Machine-learning estimates, not calculations

According to ML-predicted HSE06, In on Ce's site next to Ta on Ce's site in ceria (CeO2) (space group Fm-3m) has a binding energy E_b for (In_Ce–Ta_Ce)²⁺ formed from In_Ce¹⁺ + Ta_Ce¹⁺ (energy cost of separating the pair) of 0.44 eV.
At the ML-HSE06 level, the Cᵢ–P_Hf pair in m-hafnium dioxide shows a binding energy E_b for (P_Hf–Cᵢ)³⁺ formed from P_Hf¹⁺ + Cᵢ²⁺ (energy cost of separating the pair) of 2.31 eV.
At the estimated HSE06 level, the Liᵢ–Si_Zr pair in monoclinic zirconium oxide shows a binding energy E_b for E_F at the CBM (energy cost of separating the pair) of 1.01 eV.
According to estimated HSE06, Cd on Al's site next to Ta on Al's site in α-Al2O3 (space group R-3c) has a binding energy E_b for (Cd_Al–Ta_Al)¹⁺ formed from Cd_Al¹⁻ + Ta_Al²⁺ (energy cost of separating the pair) of 1.12 eV.
According to ML-HSE06, the La_Zr–Hf_Zr pair in monoclinic ordered Hf₀.₅Zr₀.₅O₂ (space group Pc, No. 7) (an ordered alloy) has a binding energy E_b for (Hf_Zr–La_Zr)¹⁺ formed from Hf_Zr⁰ + La_Zr¹⁺ (energy cost of separating the pair) of 0.13 eV.
At the ML-HSE06 level, the Naᵢ–Li_Si pair in quartz (silicon dioxide) (space group P3₂21, No. 154) shows a binding energy E_b for (Li_Si–Naᵢ)⁰ formed from Li_Si¹⁻ + Naᵢ¹⁺ (energy cost of separating the pair) of 2.26 eV.
At the ML-HSE06 level, S on O's site next to interstitial K in β-Ga2O3 (space group C2/m) shows a binding energy E_b for (S_O–Kᵢ)⁵⁺ formed from S_O⁴⁺ + Kᵢ¹⁺ (energy cost of separating the pair) of -1.14 eV.
At the ML-estimated HSE06 level, the Coᵢ–Cl_C pair in 4H-silicon carbide shows a binding energy E_b for (Cl_C–Coᵢ)¹⁺ formed from Cl_C⁰ + Coᵢ¹⁺ (energy cost of separating the pair) of 1.14 eV.
According to estimated HSE06, the O_P–Nb_Ga pair in gallium(III) phosphide (GaP) has a binding energy E_b for neutral pair from neutral constituents (energy cost of separating the pair) of 0.94 eV.
At the surrogate HSE06 level, S on N's site next to interstitial Co in wurtzite GaN (space group P63mc) shows a binding energy E_b for (S_N–Coᵢ)⁰ formed from S_N¹⁺ + Coᵢ¹⁺ + 2 e⁻ (energy cost of separating the pair) of -0.55 eV.
At the surrogate HSE06 level, the Cuᵢ–S_Si pair in silicon (Si) shows a binding energy E_b for (S_Si–Cuᵢ)¹⁺ formed from S_Si⁰ + Cuᵢ¹⁺ (energy cost of separating the pair) of 0.94 eV.
According to ML-estimated HSE06, the Kᵢ–Hᵢ pair in zinc-blende boron arsenide has a binding energy E_b for neutral pair from neutral constituents (energy cost of separating the pair) of 1.92 eV.